Estimates for ideal, clean interfaces

Cu$_{2}$GeTe$_{3}$ (101)/cubic La (111)
functional: estimated r²SCAN+rVV10
interfacial work of separation: 2.18 J/m²

Immm CsO(010) on P63mc CdSe(0001)A
functional: estimated r²SCAN+rVV10
interfacial work of separation: 0.64 J/m²

Y$_{3}$Ge$_{4}$ (001)/MnGa (001)
functional: estimated r²SCAN+rVV10
interfacial work of separation: 2.59 J/m²

NbP (101)/ZrH$_{2}$ (101)
functional: estimated r²SCAN+rVV10
interfacial work of separation: 2.61 J/m²